TiN(001) on Y2SiO5(−111) (X2 oxyorthosilicate structure) by ML-r²SCAN+rVV10 with HSE06 band edges → Schottky barrier to the conduction band 2.01 eV
Au(001)/AlF₃(112̄0) interface by ML-r²SCAN+rVV10 with HSE06 band edges → Schottky barrier to the conduction band 1.99 eV
TiN(001)/Nb₂O₅(100) interface by ML-r²SCAN+rVV10 with HSE06 band edges → Schottky barrier to the conduction band 0.38 eV
Pd(001)/HfGeO₄(001) interface by ML-r²SCAN+rVV10 with HSE06 band edges → Schottky barrier to the conduction band 2.32 eV